# Neural-network predictions for real and hypothetical materials (not simulated directly)

When AsO$_{3}$Rb$_{3}$S (P2$_{1}$/m, no. 11) is calculated with ML-HSE, the predicted VBM–CBM gap is 4.58 eV.

When a film of TbHg (110) on Ir (110) is calculated with ML-r2SCAN+rVV10 (remark: this method failed a lab check), the work of separation is 4.51 J m⁻².

We ran ML-r2SCAN with HSE06 band edges on the Va$_\text{S}$ defect in CuNiS$_{3}$V (P2$_{1}$2$_{1}$2$_{1}$, no. 19) (remark: further charges may be stable) and found that its charge-state transition level (+1/0) referenced to the VBM is 0.61 eV.

When the (001) facet of La$_{6}$RuTe$_{5}$ (C2/m, no. 12) is calculated with ML-r²SCAN, the specific surface energy is 0.70 J m⁻².

We ran ML-r2SCAN+rVV10 with HSE06 band edges on the CoSi$_{2}$ (111)–1L-MoSSe (S side down) interface (remark: this method failed a lab check) and found that its Schottky barrier Φ$_{n}$ is 0.77 eV.

When the Ag–Ba exchange defect in Ag$_{2}$Ba$_{6}$Rh (P2$_{1}$/c, no. 14) (charge: 0) is calculated with ML-r²SCAN, the formation energy of a pair of neighbouring anti-site defects is 1.72 eV.

When Pnma Fe3C(010) on Pnma MgB4(100) is calculated with ML-r2SCAN+rVV10 (remark: this method failed a lab check), the work of separation is 2.82 J m⁻².

When the CoSn$_{2}$/SiGe (110) contact is calculated with ML-r²SCAN, the interface energy is 0.69 J m⁻².

We ran an ML model of a dielectric-dependent hybrid + SOC on the β-Al$_{1.5}$In$_{0.25}$Ga$_{0.25}$O$_{3}$/β-Al$_{0.5}$In$_{0.25}$Ga$_{1.25}$O$_{3}$ interface, strained to β-Al$_{1.5}$Ga$_{0.5}$O$_{3}$ ($\bar{2}$01) (remark: this method failed a lab check) and found that its ΔE$_{v}$ (β-Al$_{1.5}$In$_{0.25}$Ga$_{0.25}$O$_{3}$ relative to β-Al$_{0.5}$In$_{0.25}$Ga$_{1.25}$O$_{3}$) is -0.33 eV.

When the Pa$_\text{Ag}$ defect in Ag$_{3}$KS$_{2}$ (C2/m, no. 12) is calculated with ML-r2SCAN with HSE06 band edges (remark: further charges may be stable), the charge-state transition level (+1/0) referenced to the VBM is 1.07 eV.

When the TaRu/GaN (10$\bar{1}$0) contact is calculated with ML-r²SCAN, the interface energy is 0.94 J m⁻².

When GeMgO$_{5}$Zr (Pbam, no. 55) is calculated with ML-r²SCAN, the electron effective mass m* is 0.55 m_0.

We ran ML-r²SCAN on Al alloyed with Ru (T = 800 K) and found that its intergranular segregation free energy is -0.47 eV.

We ran ML-r²SCAN on the Tl$_{3}$Tc–ZrO$_{2}$ interface (remark: a learned potential made the glass) and found that its unrelaxed work of separation is 0.39 J m⁻².

When the TaC (100)–1L-BiOI interface is calculated with ML-r2SCAN+rVV10 with HSE06 band edges (remark: this method failed a lab check), the Schottky barrier Φ$_{n}$ is -0.61 eV.

When Cr$_{12}$Ga$_{5}$In$_{8}$Na$_{5}$S$_{40}$ (P$\bar{4}$2$_{1}$m, no. 113) is calculated with ML-r²SCAN, the m$_{h}$ is 8.8 m_0.